A fitted model's guesses for materials that may not exist.

With ML-r2SCAN meta-GGA, we obtain for AlCoMnPt (space group P3m1, trigonal) (remark: without LO-TO splitting) a top optical phonon of 314 cm-1.
With ML-r2SCAN meta-GGA, we obtain for Ga as a dilute alloying solute in Sn (space group I41/amd, tetragonal) a heat of solution from its element of 0.26 eV.
Calculations on O6Th2Zr (space group Immm, orthorhombic) (300 K) with ML-r²SCAN+rVV10 yield an isotopically pure lattice thermal conductivity of 9.0 W/(m K).
Calculations on Cr3Cu4O12P (space group C2, monoclinic) with ML-r²SCAN+U (remark: without LO-TO splitting) yield a top optical phonon of 888 cm-1.
With ML-r²SCAN+rVV10, we obtain for bilayer Ta4Ni2PdSe12 (remark: this method failed a lab check) a work of separation of 0.336 J/m².
With ML-r²SCAN with hybrid band edges, we obtain for 1L-WS2 with an a-Nd0.8Mg0.2O1.4 overlayer (remark: a learned potential made the glass; this method failed a lab check; 4f levels left out) an electron barrier of 3.18 eV.
Calculations on Ge3InMg4Sr2 (space group P-4m2, tetragonal) with ML-r2SCAN meta-GGA yield a plasma frequency of 3.99 eV.
Calculations on CdDy2S4 (space group Pbcm, orthorhombic) with ML-HSE06 hybrid DFT yield an electronic permittivity of 5.85.
Calculations on I4/mmm Sr4P2O(101) on Pnma BaI2(001) with ML-r²SCAN+rVV10 (remark: this method failed a lab check) yield a work of separation of 0.67 J/m².
Calculations on As2BaSr2 (space group P-3m1, trigonal) with ML-r²SCAN and r²SCAN+rVV10 yield a static permittivity of 14.4.
With ML-r²SCAN+rVV10 with HSE06 band edges, we obtain for a Mn substitutional on Zn in Mg2S4TeZn3 (space group I-4m2, tetragonal) (at the defect's most favorable μ limit) (remark: further charges may be stable) a formation energy with Fermi level in mid gap of -0.18 eV.
Calculations on the (210) surface of CeAl2 (space group Fd-3m) with ML-r²SCAN+rVV10 yield a work function of 3.43 eV.
Calculations on the (001) face of AsLiSSe (space group Pm, monoclinic) with ML-r2SCAN meta-GGA yield an ionization energy of 5.17 eV.
Calculations on VZnNi5Pt5 (space group P42/mcm) with ML-r2SCAN meta-GGA yield a plasma frequency of 4.09 eV.
With ML-RPBE, we obtain for the (31-1) face of Pd14Rh2Ru3Zn3 (space group P2/m, monoclinic) an adsorption energy of N by RPBE of -0.12 eV.
Calculations on the NbIr3–ZnTe(001) interface with ML-r2SCAN meta-GGA yield an interface energy of 1.50 J/m².
With ML-r²SCAN+rVV10, we obtain for Al3InS4 (space group P2/m, monoclinic) a bulk modulus of 29.4 GPa.
Calculations on the (010) face of C6N9Pr (space group Cmcm, orthorhombic) with ML-r2SCAN meta-GGA yield a surface energy of 0.15 J/m2.
With ML-r²SCAN+U, we obtain for Ba5O8 (space group I-43m, cubic) an energy of formation of -2.27 eV/atom.
Calculations on the (0001) face of Be3Mn (space group P63/mmc, hexagonal) with ML-r2SCAN meta-GGA yield a surface energy of 2.22 J/m2.
With ML-r2SCAN meta-GGA, we obtain for Ba2CaSc2O6 (space group I4/mmm) a hole mass of 1.47 m_e.
Calculations on the (10-10) face of Be5PSn3 (space group P63/mcm, hexagonal) with ML-r2SCAN meta-GGA yield a work function of 4.47 eV.
With ML-r²SCAN+rVV10, we obtain for the (011) face of AlO6Sb3 (space group P21, monoclinic) an ionization energy of 5.94 eV.
Calculations on TaRhRuIn (space group F-43m) with ML-r2SCAN meta-GGA yield a bulk modulus of 224 GPa.
With ML-r²SCAN with HSE06 band edges, we obtain for the PdSn4–InGaP2(001) interface (remark: this method failed a lab check) an electron barrier of 0.91 eV.
Calculations on O9PbSi2Sr2Zr (space group Pnma, orthorhombic) with ML-r2SCAN meta-GGA yield a mean electron mass of 1.41 m_e.
Calculations on InLiPdTi (space group F-43m, cubic) with ML-r2SCAN meta-GGA yield a shear modulus of 51 GPa.
With ML-r²SCAN+rVV10, we obtain for FeLiSe2 (space group P41212, tetragonal) a shear modulus of 11.1 GPa.
Calculations on amorphous 44.3Al2O3·36.1SiO2·14.8Ta2O5·4.9Sc2O3 with ML-r2SCAN meta-GGA (remark: a learned potential made the glass) yield a predicted gap with tail states of 3.96 eV.
Calculations on O vacancy in CsK2Ho(AsO4)2 (space group P-3m1) with ML-r²SCAN with HSE06 band edges (remark: further charges may be stable; 4f levels left out) yield a transition level above valence band (+1/0) of 1.87 eV.
Calculations on Ga3RuSc (space group Pm-3m, cubic) with ML-r2SCAN meta-GGA yield a predicted band gap of 0.00 eV.
With ML-DFT (PBEsol), we obtain for Li4Zn11 (space group P-1, triclinic) an energy of formation of -0.15 eV/atom.